Machine-learning estimates, not calculations

{"compound": "Pd4S(110) covered by Re(0001)", "method": "ML-r²SCAN+rVV10", "work of separation [J/m²]": 4.56}
{"compound": "Pbam Bi2Al4O9(100) on Pnma GdScO3(001)", "method": "ML-r²SCAN+rVV10", "work of separation [J/m²]": 0.84}
{"compound": "cubic CdSe(100) covered by TmOI(001)", "method": "ML-r²SCAN+rVV10", "work of separation [J/m²]": 0.23}
{"compound": "P63/mmc Ru(0001) on R-3m NaInSe2(10-14)", "method": "ML-r²SCAN+rVV10", "remark": "this method failed a lab check: work of separation", "work of separation [J/m²]": 1.72}
{"compound": "Ti(0001) bonded to LaGaO3(010)", "method": "ML-r²SCAN+rVV10", "remark": "this method failed a lab check: a work of adhesion's change between two substrates", "work of separation [J/m²]": 4.89}
{"compound": "Nb(110) covered by TiB(210)", "method": "ML-r²SCAN+rVV10", "work of separation [J/m²]": 4.42}
{"compound": "BaCu2O2(100) covered by SrMg2As2(0001)", "method": "ML-r²SCAN+rVV10", "work of separation [J/m²]": 1.32}
{"compound": "Cmcm ScGe(111) on Immm CsO(011)", "method": "ML-r²SCAN+rVV10", "remark": "this method failed a lab check: work of separation", "work of separation [J/m²]": 0.38}